Ca₃S₂Se [Immm] by ML-r2SCAN → hole polaron binding energy 73 meV
DyNbO4 [I41/a] by ML-r2SCAN → hole polaron binding energy 274 meV
BaN₂Si [P1̄] by ML-r2SCAN → hole polaron binding energy 162 meV
Rb₅Te₃ [I4/m] by ML-r2SCAN+rVV10 and r2SCAN → hole polaron binding energy 70 meV
Cu₇K₆NaTe₇ [C2/m] by ML-r2SCAN+rVV10 and r2SCAN → hole polaron binding energy 27.0 meV
BaMgO₆SrW [P1̄] by ML-r2SCAN → hole polaron binding energy 336 meV
As₂MgSr₂ [Ibam] by ML-r2SCAN+rVV10 and r2SCAN → hole polaron binding energy 34 meV
As₄S₇Sn [P2₁/m] by ML-r2SCAN+rVV10 and r2SCAN → hole polaron binding energy 37 meV
As₂O₉Te₂ [Cc] by ML-r2SCAN → hole polaron binding energy 297 meV
Ba2SnS4 [Ama2] by ML-r2SCAN+rVV10 and r2SCAN → hole polaron binding energy 88 meV
Pb6LaO7Br [Cmcm] by ML-r2SCAN → hole polaron binding energy 131 meV
Ge₃O₉TiTl₂ [P6₃/m] by ML-r2SCAN → hole polaron binding energy 212 meV
Fe₃Ir₃O₂₄Ta₄V₂ [P1̄] by ML-r2SCAN+U+rVV10 and r2SCAN+U → hole polaron binding energy 158 meV
P₁₅S₂ [Pc] by ML-r2SCAN+rVV10 and r2SCAN → hole polaron binding energy 5.4 meV
KO₆SbSr₃ [R3̄c] by ML-r2SCAN → hole polaron binding energy 338 meV
Ba₃BiInO₆ [R3̄c] by ML-r2SCAN → hole polaron binding energy 231 meV
La3GdCo2O8 [Cmce] by ML-r2SCAN → hole polaron binding energy 194 meV
YMgCrS4 [Imma] by ML-r2SCAN → hole polaron binding energy 74 meV
InLaN₂ [P1̄] by ML-r2SCAN → hole polaron binding energy 100 meV
Au₂Se₃Si [Cc] by ML-r2SCAN+rVV10 and r2SCAN → hole polaron binding energy 10.0 meV
NaLiSeO3 [P21] by ML-r2SCAN → hole polaron binding energy 325 meV
Br₁₁Pb₃Ru₃S₂ [P31m] by ML-r2SCAN+rVV10 and r2SCAN → hole polaron binding energy 47 meV
In₂O₅Sn [Pnma] by ML-r2SCAN → hole polaron binding energy 292 meV
PdSiS3 [C2/m] by ML-r2SCAN+rVV10 and r2SCAN → hole polaron binding energy 19.6 meV